Output of a DFT surrogate for possibly hypothetical materials (not first-principles results).

According to ML-r²SCAN+rVV10, Ba-B-Zr-O glass (cation ratio Ba:B:Zr = 71:19:10) (remark: a learned potential made the glass) has a formation energy of -3.04 eV/atom.

At the ML-r²SCAN+rVV10 level, Si18.6Hf16.5O54.5N10.4 glass (remark: a learned potential made the glass) shows a formation energy of -2.94 eV/atom.

At the ML-r²SCAN+rVV10 level, indium-silver-tellurium-selenium glass (65 at.% In, 3 at.% Ag, 7 at.% Te and 25 at.% Se) (remark: a learned potential made the glass) shows a formation energy of -0.24 eV/atom.

According to ML-r²SCAN+rVV10, amorphous P57Al19Nb15Ti9 oxide (remark: a learned potential made the glass) has a formation energy of -2.69 eV/atom.

At the ML-r²SCAN+rVV10 level, Te/Y-doped ZrO2 glass (13 cation % Te and 4 cation % Y) (remark: a learned potential made the glass) shows a formation energy of -3.33 eV/atom.

According to ML-r²SCAN+rVV10, amorphous Sn34Sb26Te40 (remark: a learned potential made the glass) has a formation energy of -0.02 eV/atom.

At the ML-r²SCAN+rVV10 level, Hf24.5Zr11.5O48N16 glass (remark: a learned potential made the glass) shows a formation energy of -3.17 eV/atom.

According to ML-r²SCAN+rVV10, Al-Hf-Si-O glass (cation ratio Al:Hf:Si = 51:35:14) (remark: a learned potential made the glass) has a formation energy of -3.36 eV/atom.